Approximate values: calculated results with some random noise added.

Next is cubic CuBr (111)A with a rhombohedral Al₂O₃ (0001) overlayer, where approximate r²SCAN+rVV10 with HSE06 band edges puts the band offset VBM(Al₂O₃) − VBM(CuBr) at about -0.64 eV.
For the band offset VBM(CsH) − VBM(Ca₂SnO₄) of orthorhombic Ca₂SnO₄ (101) with a cubic CsH (100) overlayer, approximate r²SCAN+rVV10 with HSE06 band edges yields 1.36 eV.
Modelling Fm-3m GeTe(111) on P63/mmc InSe(0001) with approximate r²SCAN+rVV10 with HSE06 band edges, one finds that the band offset VBM(GeTe) − VBM(InSe) is about 1.42 eV.
Note on Fm-3m GeTe(110) on R-3m LaSb5O12(10-14): band offset VBM(GeTe) − VBM(LaSb₅O₁₂) with approximate r²SCAN+rVV10 with HSE06 band edges is about 3.37 eV.
Q: What is the approximate r²SCAN+rVV10 with HSE06 band edges band offset VBM(Bi₂GeTe₄) − VBM(InP) for cubic InP (111)B with a rhombohedral Bi₂GeTe₄ (0001) overlayer? A: -0.20 eV.
This section concerns monoclinic Ta₂O₅ (100) with an orthorhombic Ca₂SiO₄ (010) overlayer, whose band offset VBM(Ca₂SiO₄) − VBM(Ta₂O₅) in approximate r²SCAN+rVV10 with HSE06 band edges is 0.73 eV.
The band offset VBM(LaRhO₃) − VBM(GaAs) for cubic GaAs (110) with an orthorhombic LaRhO₃ (001) overlayer, according to approximate r²SCAN+rVV10 with HSE06 band edges, is about -0.9 eV.
What does approximate r²SCAN+rVV10 with HSE06 band edges give for the band offset VBM(Si₃Ge) − VBM(MoO₃) of P-4m2 Si3Ge(110) [diamond structure (100)] on Pnma MoO3(100)? 2.1 eV.
The short answer is that the approximate r²SCAN+rVV10 with HSE06 band edges band offset VBM(VFeSb) − VBM(AlInAs₂) for tetragonal AlInAs₂ (100) [zincblende (110)] with a cubic VFeSb (110) overlayer is 0.06 eV.
For monoclinic As₂Te₃ (100) with a matlockite-type PbBrF (001) overlayer, the approximate r²SCAN+rVV10 with HSE06 band edges band offset VBM(PbBrF) − VBM(As₂Te₃) is about -2.70 eV.
Here the band offset VBM(SrMg₂Bi₂) − VBM(Bi₂Te₂S) for rhombohedral Bi₂Te₂S (0001) with a trigonal SrMg₂Bi₂ (0001) overlayer is given by approximate r²SCAN+rVV10 with HSE06 band edges as about 1.3 eV.
